Calculated results with some random noise added

At the approximate HSE06 level, vanadium replacing silicon next to beryllium replacing silicon in 4H-CSi [P63mc] (remark: at or just beyond a band edge in HSE06) shows a transition level above valence band (-2/-3) of 3.21 eV.
According to approximate HSE06, interstitial Cu in monoclinic HfO2 [P21/c] has a transition level above valence band (+2/+1) of 2.23 eV.
According to approximate HSE06, Al on Si's site next to C on N's site in Si2N2O [Cmc21] has a position of the -1/-2 level above the VBM of 3.27 eV.
At the approximate HSE06 level, a single Y atom replacing Al adjacent to a vacant Al site in α-Al2O3 [R-3c] (remark: the host may rearrange around Y_Al–v_Al(+3); Y_Al–v_Al(+2) can rearrange into a lower defect; the host may rearrange around Y_Al–v_Al(+2); Y_Al–v_Al can rearrange into a lower defect) shows a +3/+2 level, VBM-referenced of -0.3 eV.
At the approximate HSE06 level, an interstitial Mn atom in the first coordination shell of the B-on-Si substitution in diamond cubic Si shows a +1/0 level, VBM-referenced of 0.79 eV.
According to approximate HSE06, a complex of boron on the nitrogen site and carbon at a nitrogen site in h-BN [P63/mmc] has a location of ε(+1/0) above the valence band edge of 1.5 eV.
At the approximate HSE06 level, the 1NN complex of Sr at a site normally held by Zr with the C-on-O substitution in monoclinic ZrO2 shows a ε(+2/0) referenced to the valence band edge of 3.59 eV.
According to approximate HSE06, a S atom occupying an O site beside a Mg atom occupying a Ga site in beta-Ga2O3 (remark: Mg_Ga–S_O(+5) has rearranged away from the named sites; Mg_Ga–S_O(+5) may not be converged) has a +5/+3 level, VBM-referenced of 0.96 eV.
According to approximate HSE06, the O vacancy paired with the O vacancy in α-quartz SiO2 [P3221] (remark: at or just beyond a band edge in HSE06) has a (-1/-2) level measured from the valence band maximum of 7.73 eV.
According to approximate HSE06, Y occupying one Hf site next to a single Sr atom replacing Hf in Hf0.5Zr0.5O2 in hafnia's polar orthorhombic form, with Hf and Zr in alternate (001) planes (remark: the host may rearrange around Sr_Hf–Y_Hf(+1)) has a transition level above valence band (+1/0) of 0.77 eV.